Learned estimates of DFT results for materials that may not exist (not first-principles results)

Calculations on ordered Cs₀.₂₅K₀.₇₅SbF₆ (space group Pc, No. 7) with ML-HSE06 hybrid DFT yield an electronic permittivity of 1.93.